## amorphous Fe45B26P29
ML-r2SCAN results
remark: a learned potential made the glass
mass density: 5.87 g/cm³

## amorphous SiO2–Y2O3–B2O3 (88.9 mol% SiO2, 7.2 mol% Y2O3, 3.9 mol% B2O3)
ML-r²SCAN+rVV10 results
remark: a learned potential made the glass
mass density: 2.60 g/cm³

## amorphous Al2O3–Sc2O3 (53 mol% Al2O3, 47 mol% Sc2O3)
ML-r²SCAN+rVV10 results
remark: a learned potential made the glass
mass density: 3.47 g/cm³

## amorphous Hf29In30Sn25Zn16 oxide
ML-r²SCAN+rVV10 results
remark: a learned potential made the glass
mass density: 7.45 g/cm³

## amorphous Sn4Te96 (at.%)
ML-r²SCAN+rVV10 results
remark: a learned potential made the glass
mass density: 5.84 g/cm³

## amorphous Si0.55Al0.24Y0.21O1.65N0.09
ML-r²SCAN+rVV10 results
remark: a learned potential made the glass
mass density: 3.18 g/cm³

## amorphous Ni43Sc35La22 oxide
ML-r²SCAN+rVV10 results
remark: a learned potential made the glass
mass density: 5.26 g/cm³

## amorphous Ge14Ga27Se32Te27
ML-r²SCAN+rVV10 results
remark: a learned potential made the glass
mass density: 5.02 g/cm³

## amorphous In2O3–SiO2–SnO2 (32.5 mol% In2O3, 37.1 mol% SiO2, 30.5 mol% SnO2)
ML-r²SCAN+rVV10 results
remark: a learned potential made the glass
mass density: 5.56 g/cm³

## amorphous Nb2O5–P2O5 (81 mol% Nb2O5, 19 mol% P2O5)
ML-r²SCAN+rVV10 results
remark: a learned potential made the glass
mass density: 3.80 g/cm³

## amorphous TiO2–Nb2O5 (87 mol% TiO2, 13 mol% Nb2O5)
ML-r²SCAN+rVV10 results
remark: a learned potential made the glass
mass density: 4.12 g/cm³

## amorphous Ta2O5–Y2O3–Lu2O3 (82 mol% Ta2O5, 14 mol% Y2O3, 4 mol% Lu2O3)
ML-r²SCAN+rVV10 results
remark: a learned potential made the glass
mass density: 7.45 g/cm³

## amorphous Co71W7N22 (at.%)
ML-r2SCAN results
remark: a learned potential made the glass
mass density: 9.21 g/cm³

## amorphous Ga22As54Se24 (at.%)
ML-r²SCAN+rVV10 results
remark: a learned potential made the glass
mass density: 4.84 g/cm³

## amorphous Ge19Te41Se40 (at.%)
ML-r²SCAN+rVV10 results
remark: a learned potential made the glass
mass density: 4.86 g/cm³

## amorphous TeO2–Ta2O5 (77.3 mol% TeO2, 22.7 mol% Ta2O5)
ML-r²SCAN+rVV10 results
remark: a learned potential made the glass
mass density: 6.27 g/cm³